Within ML-r²SCAN, Ba3Ga4Ge2 (space group C2/m) is found to have a 66 component of the elastic stiffness tensor in Voigt notation of 39.3 GPa.
Ca2Cu4PtZn3 (space group P-4m2) was studied in ML-r²SCAN, where its 66 component of the elastic stiffness tensor in Voigt notation equals 29.0 GPa.